These calculated values have been blurred a little, so none is exact

Crystal, Space group, System, Method, Remark, Result
β-gallia, -, pair made of a Fe substitutional on Ga and an In substitutional on Ga, approximate HSE06 hybrid DFT, -, complex binding energy (isolated defects minus complex) for neutral pair from neutral constituents -0.45 eV
alpha-quartz SiO2, P3221, B on Si's site next to N on O's site, approximate HSE06 hybrid DFT, -, complex binding energy (isolated defects minus complex) for (B_Si–N_O)[-] from B_Si[-] + N_O[0] 0.64 eV
gallium(III) nitride, -, pair made of a C substitutional on Ga and H at an interstitial site, approximate HSE06 hybrid DFT, -, complex binding energy (isolated defects minus complex) for Fermi level at the valence band maximum 1.46 eV
romarchite (stannous oxide), -, pair made of an In substitutional on Sn and an In substitutional on Sn, approximate HSE06 hybrid DFT, -, complex binding energy (isolated defects minus complex) for Fermi level at the conduction band minimum -0.85 eV
α-aluminium oxide, -, pair made of a Ca substitutional on Al and a N substitutional on O, approximate HSE06 hybrid DFT, the host may rearrange around Ca_Al–N_O(+2), complex binding energy (isolated defects minus complex) for (Ca_Al–N_O)[2+] from Ca_Al[0] + N_O[2+] 2.75 eV
4H-silicon carbide, -, pair made of an As substitutional on Si and a vanadium substitutional on Si, approximate HSE06 hybrid DFT, -, complex binding energy (isolated defects minus complex) for neutral pair from neutral constituents 2.41 eV
o-hafnium dioxide, Pca2_1, pair made of an O vacancy and H at an interstitial site, approximate HSE06 hybrid DFT, -, complex binding energy (isolated defects minus complex) for (V_O–H_i)[-] from V_O[0] + H_i[-] 0.45 eV
zinc(II) oxide, -, pair made of a S substitutional on O and Li at an interstitial site, approximate HSE06 hybrid DFT, -, complex binding energy (isolated defects minus complex) for (S_O–Li_i)[+] from S_O[0] + Li_i[+] 0.34 eV
silicon, -, pair made of a substitutional P atom and a substitutional P atom, approximate HSE06 hybrid DFT, -, complex binding energy (isolated defects minus complex) for (P_Si–P_Si)[+] from P_Si[+] + P_Si[+] + e⁻ 0.02 eV
Cu2O, Pn-3m, Mg on Cu's site next to interstitial H, approximate HSE06 hybrid DFT, the host may rearrange around Mg_Cu–H_i(0); the host may rearrange around H_i(-1), complex binding energy (isolated defects minus complex) for (Mg_Cu–H_i)[0] from Mg_Cu[+] + H_i[-] 2 eV
magnesia, -, pair made of a N substitutional on O and a Mg vacancy, approximate HSE06 hybrid DFT, N_O–v_Mg can rearrange into a lower defect, complex binding energy (isolated defects minus complex) for (N_O–V_Mg)[-] from N_O[+] + V_Mg[2-] 1.49 eV
IGZO, P2/m, "pair made of a Li substitutional on Zn and a N substitutional on O, ordered arrangement of the alloy atoms", approximate HSE06 hybrid DFT, the host may rearrange around Li_Zn–N_O(+6); Li_Zn–N_O(+6) may not be converged; N_O(+5) may not be converged, complex binding energy (isolated defects minus complex) for Fermi level at the valence band maximum 1.58 eV